A fitted model's guesses for known or invented materials (not first-principles results)

With ML-r²SCAN+rVV10 with HSE06 band edges, we obtain for the Sc2Te3(001)/Bi12GeO20(100) heterojunction a valence offset (film less substrate) of 2.69 eV.
With ML-r2SCAN meta-GGA, we obtain for a CaNi gate on a-Al2O3 (remark: a learned potential made the glass) a unrelaxed work of separation of 2.16 J/m².
Calculations on Np5Ga12B18 in Cmcm with ML-r2SCAN meta-GGA yield a bulk modulus of 135 GPa.
Calculations on AlAs0.5625Sb0.4375/In0.625Al0.375As on AlSb(001) with ML-HSE06 + SOC (remark: this method failed a lab check) yield a hole barrier from the first layer into the second of 0.08 eV.
Calculations on amorphous GeAsSbTe (atomic ratio Ge:As:Sb:Te = 33:15:13:39) with ML-r2SCAN meta-GGA (remark: a learned potential made the glass) yield a static dielectric constant of 30.3.
Calculations on amorphous Na83Al10Mg7 oxide with ML-r2SCAN meta-GGA (remark: a learned potential made the glass) yield a static dielectric constant of 8.5.
With ML-r²SCAN and r²SCAN+rVV10, we obtain for BaBeI4 in Pnma a static dielectric constant of 8.1.
With ML-r2SCAN meta-GGA, we obtain for Zr3GeO8 in I-42m (remark: without LO-TO splitting) a highest zone-center phonon of 764 cm⁻¹.
Calculations on a dilute Ga dopant in Sn in I41/amd with ML-r2SCAN meta-GGA yield a heat of solution from its element of 0.26 eV.
Calculations on the Zn2Ir6N3O20 (0001) surface in P-31m with ML-RPBE yield an adsorption energy of HCOO by RPBE of -0.36 eV.
With ML-r2SCAN meta-GGA, we obtain for ZnPt2Cu in P4/mmm a shear modulus of 69 GPa.
With ML-r²SCAN+rVV10 with HSE06 band edges, we obtain for a H_i center in In2MoO4(TeO3)2 in P21/c (remark: further charges may be stable) a transition level above valence band (0/-1) of 3.66 eV.